Machine-learning estimates, not calculations

PtSn (10-10) grown on ScGe (010) by ML-r2SCAN+rVV10 → work of separation 1.9 J/m²
AuSn4 (010) grown on SrCN2 (01-12) by ML-r2SCAN+rVV10 (remark: this method failed a lab check: work of separation) → work of separation 0.5 J/m²
Pm-3m LaCd(100) on I-42d MgGeP2(110) by ML-r2SCAN+rVV10 (remark: this method failed a lab check: work of separation) → work of separation 2.1 J/m²
Cu3NbS4 (110) grown on HfSe3 (001) by ML-r2SCAN+rVV10 → work of separation 0.5 J/m²